# Values estimated by a neural network for possibly hypothetical materials (not simulated directly)

Within ML-r2SCAN+rVV10, Tb2GeI2 [R-3m] (remark: without LO-TO splitting) is found to have a highest zone-center phonon frequency of 197 cm⁻¹.